These calculated values have been blurred a little, so none is exact

approximate DFT-HSE06 run on In2O3 (indium oxide) (Ia-3), diffusion of indium-site hafnium via indium vacancies, bixbyite, doubly negative finished: 3D migration barrier = 3.02 eV
approximate DFT-HSE06 run on 4H-silicon carbide (P6_3mc), scandium at the silicon position (Sc_Si) (remark: at or just beyond a band edge in HSE06) finished: E(+/0) - E_VBM = -0.09 eV